Neural-network predictions:

We ran ML-DD-RSH-CAM on Si on Zn's site in Zn2SiS4 (I-4) (remark: further charges may be stable) and found that its (+/0) thermodynamic transition level above the valence band edge is 2.5 eV.

When the point defect H$_{Sb}$ in Li$_2$Na$_4$GeSbS$_2$ (P1, #1) is calculated with ML-r2SCAN with HSE06 band edges (remark: further charges may be stable), the (+/0) thermodynamic transition level above the valence band edge is 0.5 eV.

We ran ML-DD-RSH-CAM on the point defect H$_{i}$ in Cs$_2$TeO$_3$ (cesium tellurite) (Pbcn, #60) (remark: further charges may be stable) and found that its (+/0) thermodynamic transition level above the valence band edge is 4.4 eV.

When the point defect N$_{O}$ in AuKRb$_2$O$_2$ (Pnnm, #58) is calculated with ML-HSE06 (remark: further charges may be stable), the (+/0) thermodynamic transition level above the valence band edge is 0.6 eV.

When vanadium replacing Be in ordered BeSiAs$_{0.5}$P$_{1.5}$ (C2, #5) is calculated with ML-r2SCAN with HSE06 band edges (remark: further charges may be stable), the (+/0) thermodynamic transition level above the valence band edge is 1.2 eV.

When the point defect La$_{Ca}$ in ordered Sr$_{1.5}$Ca$_{0.5}$Si (Ibam, #72) is calculated with ML-r2SCAN with HSE06 band edges (remark: further charges may be stable), the (+/0) thermodynamic transition level above the valence band edge is 0.7 eV.

We ran ML-HSE06 on a substitutional samarium impurity at the gold site in HgAu2SiTe3Se (Cm) (remark: further charges may be stable; 4f levels left out) and found that its (+/0) thermodynamic transition level above the valence band edge is 0.5 eV.

We ran ML-r2SCAN+rVV10 with HSE06 band edges on S on Cs's site in CsSrTaS4 (P21/m) (remark: further charges may be stable) and found that its (+/0) thermodynamic transition level above the valence band edge is 1.1 eV.

We ran ML-r2SCAN with HSE06 band edges on the point defect Ba$_{Rb}$ in HfRbF$_5$ (Cmce, #64) (remark: further charges may be stable) and found that its (+/0) thermodynamic transition level above the valence band edge is 7.8 eV.

We ran ML-DD-RSH-CAM on the point defect Mg$_{F}$ in K$_2$TiF$_6$ (potassium fluorotitanate) (Fm-3m, #225) (remark: further charges may be stable) and found that its (+/0) thermodynamic transition level above the valence band edge is 7.8 eV.

We ran ML-DD-RSH-CAM on As on S's site in RbCu2VS4 (Ama2) (remark: further charges may be stable) and found that its (+/0) thermodynamic transition level above the valence band edge is 0.7 eV.

We ran ML-HSE06 on the point defect Al$_{i}$ in ordered In$_{0.5}$Al$_{0.5}$Sb (P-4m2, #115) (remark: further charges may be stable) and found that its (+/0) thermodynamic transition level above the valence band edge is 1.3 eV.

When the point defect F$_{O}$ in Al$_2$TiO$_5$ (aluminium titanate) (Cmcm, #63) is calculated with ML-r2SCAN with HSE06 band edges (remark: further charges may be stable), the (+/0) thermodynamic transition level above the valence band edge is 3.8 eV.

We ran ML-HSE06 on Na on the Co site in Na2CoP2O7 (P42/mnm, tetragonal) (remark: further charges may be stable) and found that its (+/0) thermodynamic transition level above the valence band edge is 0.3 eV.

We ran ML-r2SCAN with HSE06 band edges on O on N's site in MgCN2 (P63/mmc) (remark: further charges may be stable) and found that its (+/0) thermodynamic transition level above the valence band edge is 3.0 eV.

We ran ML-DD-RSH-CAM on the point defect V$_{F}$ in ordered Na$_{0.75}$Li$_{0.25}$AgF$_2$ (C2/m, #12) (remark: further charges may be stable) and found that its (+/0) thermodynamic transition level above the valence band edge is 4.3 eV.